Estimated by a model fitted to DFT

CaF2 (Fm-3m), Y_Ca substitutional defect immediately neighbouring the B-on-Ca substitution | surrogate HSE06 | binding energy of the neutral pair: 2.18 eV
wurtzite ZnO (P63mc), C occupying one O site and one Na atom in place of a host Zn atom side by side | estimated HSE06 (remark: shallow levels aren't counted) | ε(+3/+1) − E_V: 1.02 eV
bixbyite In2O3, interstitial N paired with Sn occupying one In site at nearest-neighbour distance | surrogate HSE06 (remark: shallow levels aren't counted) | transition level above valence band (+2/+1): 1.63 eV
BeO (P63mc), P migration by the vacancy mechanism, wurtzite, on O's site, paired with a vacancy of O, charge -1 | ML-estimated r2SCAN | activation energy for migration: 5.1 eV
4H-SiC, nearest-neighbor pair of an extra, interstitial Li atom and B replacing a C atom | estimated HSE06 (remark: shallow levels aren't counted) | ε(+1/0) referenced to the valence band edge: 0.2 eV
monoclinic ZrO2 (P21/c), Te_O substitution beside niobium on the zirconium site | surrogate HSE06 | reaction energy gain for Nb_Zr(+1) + Te_O(0) → Nb_Zr–Te_O(+1): 0.46 eV
silicon, single Ni interstitial paired with Be at an interstitial site at nearest-neighbour distance | estimated HSE06 (remark: shallow levels aren't counted) | depth of the +2/0 level below the CBM: 0.73 eV
zinc-blende GaSb, Si substituting Ga and migrating via a Ga vacancy, q = -2 | ML-HSE06 | diffusion barrier: 1.95 eV
quartz-type GeO2, Mn at a site normally held by Ge and an empty O lattice site on neighbouring sites | ML-HSE06 (remark: shallow levels aren't counted) | +2/+1 thermodynamic level below the CBM: 3.39 eV
α-Al2O3, Be_i-Na_i pair | ML-HSE06 | binding energy (positive if they attract) (between neutral defects): 0.83 eV
WS2 (P63/mmc), diffusing Sn interstitials with charge +2, bulk 2H | estimated r2SCAN | diffusion barrier: 1.44 eV
wurtzite GaN, nearest-neighbor pair of Mo at a Ga site and substitutional Fe on the Ga sublattice | estimated HSE06 | energy lowering upon pairing, Fe_Ga(0) + Mo_Ga(+3) → Fe_Ga–Mo_Ga(+3): -0.05 eV